Machine-learning estimates, not calculations

[ML-predicted HSE06] hexagonal La2O3, S on O's site next to interstitial F (remark: shallow levels aren't counted): energy of the +5/+3 transition above the valence band top = 1.32 eV
[estimated HSE06] HfO2 [Pca21], C_i-H_i pair (remark: shallow levels aren't counted): E(+5/+3) − E_VBM = 2.84 eV
[ML-predicted HSE06] hexagonal GaN, Sn occupying one Ga site immediately neighbouring interstitial F (remark: shallow levels aren't counted): +2/0 ionization level above the VBM = 0.12 eV
[estimated HSE06] fluorite CaF2, P_Ca-F_i complex (remark: shallow levels aren't counted): transition level above valence band (-2/-4) = 8.32 eV
[estimated HSE06] silicon, first-neighbour pair formed by the B_Si substitutional defect and Ga occupying one Si site (remark: shallow levels aren't counted): energy of the 0/-1 transition above the valence band top = 0.21 eV
[surrogate HSE06] wurtzite ZnO, complex of a N atom occupying an O site and a N_i interstitial (remark: shallow levels aren't counted): energy of the 0/-1 transition above the valence band top = 2.49 eV
[estimated HSE06] m-ZrO2, Mg-on-Zr substitution directly beside an extra N atom between lattice sites (remark: shallow levels aren't counted): energy of the 0/-1 transition above the valence band top = 2.64 eV
[ML-predicted HSE06] monoclinic Ga2O3, carbon in place of one oxygen atom paired with a cobalt interstitial (remark: shallow levels aren't counted): +1/0 ionization level above the VBM = 3.03 eV
[estimated HSE06] C [Fd-3m], complex of a N_C substitution and a Cu atom at an interstitial site (remark: shallow levels aren't counted): transition level above valence band (+2/+1) = 0.94 eV
[surrogate HSE06] α-Al2O3, Si on Al's site next to interstitial Cl (remark: shallow levels aren't counted): 0/-2 level relative to the VBM = 6.95 eV
[ML-predicted HSE06] 4H-SiC, substitutional nickel on the silicon sublattice next to interstitial oxygen (remark: shallow levels aren't counted): transition level above valence band (-1/-2) = 2.26 eV
[estimated HSE06] bulk 2H-WS2, Sn_W-N_i complex (remark: shallow levels aren't counted): thermodynamic 0/-1 level above the valence band = 0.24 eV
[surrogate HSE06] orthorhombic Si2N2O, germanium substituting for silicon paired with a Re_Si substitution (remark: shallow levels aren't counted): (+2/+1) level measured from the valence band maximum = 0.9 eV
[surrogate HSE06] bixbyite Y2O3, nitrogen replacing an oxygen atom paired with sulfur on the oxygen site (remark: shallow levels aren't counted): +3/+1 charge-state transition energy above the VBM = 1.83 eV
[ML-estimated HSE06] cubic BN, Sn-on-B substitution next to an extra H atom between lattice sites (remark: shallow levels aren't counted): +2/0 level relative to the VBM = 2.75 eV
[ML-estimated HSE06] HfZrO4 [Pc], C occupying one Hf site adjacent to one W atom in place of a host Hf atom, an ordered alloy (remark: shallow levels aren't counted): ε(0/-1) above the valence band maximum = 4.21 eV